Estimated by a model fitted to DFT

formula, symmetry, system, method, remark, result
wurtzite GaN, "P6₃mc, #186", Mn on the Ga site neighboring Zr on the Ga site (MnGa–ZrGa), ML-predicted HSE, -, "binding energy Eb (Mn_{Ga}⁰ + Zr_{Ga}¹⁺ ⇌ (Mn_{Ga}–Zr_{Ga})¹⁺, > 0 is attractive) 0.22 eV"
monoclinic HfO₂, -, In on the Hf site neighboring an interstitial vanadium atom, estimated HSE, -, "binding energy Eb (In_{Hf}¹⁻ + vanadiumᵢ¹⁺ ⇌ (In_{Hf}–vanadiumᵢ)⁰, > 0 is attractive) 0.57 eV"
4H-SiC, -, Re on the Si site neighboring a Si antisite on the C site (ReSi–SiC), surrogate HSE, -, "binding energy Eb (Re_{Si}⁰ + Si_{C}⁰ ⇌ (Re_{Si}–Si_{C})⁰, > 0 is attractive) 0.88 eV"
alpha-Al₂O₃, "R-3c, #167", Mg on the Al site neighboring an interstitial Co atom (Mg_{Al}–Coᵢ), ML-HSE, shallow levels aren't counted, (1+/0) CTL above the VBM 3.83 eV
monoclinic ZrO₂, "P2₁/c, #14", Si on the Zr site neighboring an interstitial C atom (Si_{Zr}–Cᵢ), estimated HSE, shallow levels aren't counted, (4+/2+) CTL above the VBM 2.57 eV